A fitted model's guesses for known or invented materials (not first-principles results):

With ML-r²SCAN, we obtain for tetragonal Pd4Au3Sb (I4/mmm) an enthalpy of formation of -0.21 eV atom⁻¹.
With ML-r2SCAN+rVV10 with HSE06 band edges, we obtain for Re(0001) on top of sinoite-structured Si2N2O(110) a barrier height Φ_Bn of 4.09 eV.
Calculations on Ga(010) on top of MnP-structured NiGe(011) with ML-r2SCAN+rVV10 (remark: this method failed a lab check) yield an interface separation energy of 1.96 J/m2.
With ML-r²SCAN, we obtain for monoclinic Mg2HfSnN4 (P2/m) a predicted energy band gap of 2.08 eV.
With ML-r²SCAN, we obtain for Ca8Hf3Ni3 (Cmmm) a bulk modulus B of 31.6 GPa.
With ML-HSE06, we obtain for a monoclinic Sr2Hf3O8(100) slab (C2/m) (from the bulk band edges) an IP of 4.32 eV.
With ML-r²SCAN, we obtain for tetragonal K6CuGe9Ir6Pt2 (P-42m) an enthalpy of formation of -0.36 eV atom⁻¹.
Calculations on non-crystalline Bi34Zn19As18Sb29 (at.%) with ML-r2SCAN+rVV10 (remark: a learned potential made the glass) yield a formation energy of 0.05 eV atom⁻¹.
Calculations on the F self-interstitial in orthorhombic InClF2 (Imma) with ML-r2SCAN+rVV10 with HSE06 band edges (remark: further charges may be stable) yield an ε(0/−1) − E_v of 1.66 eV.
Calculations on NbCr6Se8 (Cmc21) with ML-r²SCAN yield a bulk modulus B of 56 GPa.
Calculations on interstitial Sr in Sr4Sb2O (I4/mmm) with ML-HSE06 (remark: further charges may be stable) yield an ε(+1/0) − E_v of 1.61 eV.
With ML-HSE06+SOC, we obtain for the interface of In0.125Al0.8125Ga0.0625As0.0625P0.9375 with In0.125Al0.5Ga0.375As, strained to AlAs (001) (remark: this method failed a lab check) a valence band step from In0.125Al0.5Ga0.375As to In0.125Al0.8125Ga0.0625As0.0625P0.9375 of -0.54 eV.
With ML-HSE06, we obtain for monoclinic Cs2Sr3I8 (C2/m) an optical permittivity ε_opt of 2.82.
Calculations on the (0001) surface of FrRb2H3 (P-3m1) with ML-r2SCAN+rVV10 yield a γ_surf of 0.26 J/m2.
With an ML model of a dielectric-dependent hybrid+SOC, we obtain for the interface of La0.5Bi0.5ScO3 with NaSbO3, strained to PbTiO3 (001) (remark: this method failed a lab check) a conduction band step from La0.5Bi0.5ScO3 to NaSbO3 of -2.27 eV.
Calculations on a single silicon impurity atom in rhombohedral Bi (R-3m) with ML-r2SCAN+rVV10 yield a ΔH_sol (elemental solute reference) of 1.23 eV.
Calculations on monoclinic In2Si2O5 (C2/m) with ML-r²SCAN yield a bulk modulus B of 29.8 GPa.
Calculations on cubic ZrOS(110)/cubic Sn(111), lattice match 2 with ML-r2SCAN+rVV10 with HSE06 band edges yield a valence band step from Sn to ZrOS of -2.62 eV.
With ML-r2SCAN+rVV10 with HSE06 band edges, we obtain for fcc Cu(111) on top of orthorhombic RbO(011) (remark: this method failed a lab check) a barrier height Φ_Bn of 2.68 eV.
Calculations on Hf2Ni on top of AlGaN2(0001) with ML-r2SCAN with HSE06 band edges (remark: this method failed a lab check) yield a barrier height Φ_Bn of 0.89 eV.
Calculations on orthorhombic AgLaO2 (Pna21) with ML-r²SCAN yield a static k value of 13.3.
With ML-r²SCAN, we obtain for tetragonal Hf2PdAu3 (P4mm) a bulk modulus B of 174 GPa.
With ML-PBEsol, we obtain for trigonal Au3Ga5Al (P3m1) a room-temperature resistivity of 15.3 micro-ohm cm.
With ML-r2SCAN+rVV10, we obtain for a rhombohedral CuIrS2(0001) slab (R-3m) a γ_surf of 1.01 J/m2.
Calculations on a-Fe82Ti10C8 (at.%) with ML-r²SCAN (remark: a learned potential made the glass) yield a formation energy of 0.11 eV atom⁻¹.
Calculations on a Mo dopant on an As site in rhombohedral CdGa4As4S (R3m) with ML-DD-RSH-CAM (remark: further charges may be stable) yield an ε(0/−1) − E_v of 0.98 eV.
With ML-HSEsol, we obtain for orthorhombic HgAl3As3S (Pmn21) an optical permittivity ε_opt of 8.1.
With ML-HSE06, we obtain for monoclinic ZrTi6MnAu2O16 (P21) a predicted energy band gap of 2.22 eV.
Calculations on orthorhombic NaCeGa4S8 (Fddd) with ML-r2SCAN and r2SCAN+rVV10 yield an optical permittivity ε_opt of 5.15.
With ML-HSE06, we obtain for Y4Bi2P3RuO11 (P4/mmm) a predicted energy band gap of 0.00 eV.
Calculations on orthorhombic Rb4Hf2(O2)F10 (Pnnm) with ML-r2SCAN+rVV10 yield a modulus of elasticity in shear of 19.8 GPa.
Calculations on a-Sn0.8B0.2O1.38P0.35 on 4H-SiC with ML-r2SCAN with hybrid band edges (remark: a learned potential made the glass; this method failed a lab check) yield a conduction-edge offset (Sn0.8B0.2O1.38P0.35 minus 4H-SiC) of 0.47 eV.